Estimated by a model fitted to DFT

estimated r2SCAN+rVV10 run on Ga(010) on YOF(0001) (rhombohedral oxyfluoride structure) (remark: this method failed a lab check: a work of adhesion's change between two substrates) finished: work of separation = 0.28 J m⁻²
estimated r2SCAN+rVV10 run on film of TaGe2 (10-10) on Li (100) finished: work of separation = 2.11 J m⁻²
estimated r2SCAN+rVV10 run on film of TiGe2 (111) on InTe (111) finished: work of separation = 0.99 J m⁻²
estimated r2SCAN+rVV10 run on Pbcn Mo2C(101) on Pnma TlF3(010) (remark: this method failed a lab check: work of separation) finished: work of separation = 4.4 J m⁻²
estimated r2SCAN+rVV10 run on film of RbLaS2 (10-14) on Cu2HgSiTe4 (001) finished: work of separation = 0.63 J m⁻²
estimated r2SCAN+rVV10 run on film of Ba2In2O5 (100) on Ba2PdF6 (100) finished: work of separation = 1.8 J m⁻²
estimated r2SCAN+rVV10 run on film of AuSn4 (010) on Mo (110) finished: work of separation = 2.96 J m⁻²
estimated r2SCAN+rVV10 run on film of Te (10-10) on BaSb2O6 (11-20) finished: work of separation = 0.39 J m⁻²
estimated r2SCAN+rVV10 run on P31c Ge3N4(10-10) on F-43m LiZnN(110) finished: work of separation = 2.42 J m⁻²
estimated r2SCAN+rVV10 run on film of TiAl3 (001) on NdGaO3 (001) (remark: this method failed a lab check: work of separation) finished: work of separation = 2.22 J m⁻²
estimated r2SCAN+rVV10 run on film of Ti6Ge5 (110) on YIr2 (111) finished: work of separation = 4.28 J m⁻²
estimated r2SCAN+rVV10 run on film of SrH2 (100) on HfSe3 (101) finished: work of separation = 0.81 J m⁻²
estimated r2SCAN+rVV10 run on film of YPt2 (110) on NbPd3 (112) finished: work of separation = 3.44 J m⁻²
estimated r2SCAN+rVV10 run on film of CaAg (001) on Sb2S3 (100) (remark: this method failed a lab check: work of separation) finished: work of separation = 1.33 J m⁻²
estimated r2SCAN+rVV10 run on film of Sc2O2S (0001) on CdZnTe2 (112) [zincblende (110)] finished: work of separation = 0.29 J m⁻²
estimated r2SCAN+rVV10 run on film of Nb5Ge3 (110) on HfMo2 (110) finished: work of separation = 5.01 J m⁻²
estimated r2SCAN+rVV10 run on film of Ta2C (0001) on ScGe (010) finished: work of separation = 3.34 J m⁻²
estimated r2SCAN+rVV10 run on film of AgScSe2 (10-10) on Bi2Te2Se (0001) finished: work of separation = 0.28 J m⁻²
estimated r2SCAN+rVV10 run on film of AuSn (10-11) on SnF3 (100) (remark: this method failed a lab check: work of separation) finished: work of separation = 0.33 J m⁻²
estimated r2SCAN+rVV10 run on film of ScNiSb (110) on triclinic HfZrO4 (101) [baddeleyite (-101)] finished: work of separation = 1.53 J m⁻²
estimated r2SCAN+rVV10 run on film of WSe2 (0001) on Cu2HgGeS4 (103) finished: work of separation = 0.29 J m⁻²
estimated r2SCAN+rVV10 run on film of monoclinic MoO2 (010) on RbAgO (101) (remark: this method failed a lab check: work of separation) finished: work of separation = 0.45 J m⁻²
estimated r2SCAN+rVV10 run on film of AlInP2 (112) [zincblende (110)] on NaLuS2 (10-14) finished: work of separation = 0.71 J m⁻²
estimated r2SCAN+rVV10 run on F-43m ZnTe(110) on Pnnm CaCl2(010) finished: work of separation = 0.67 J m⁻²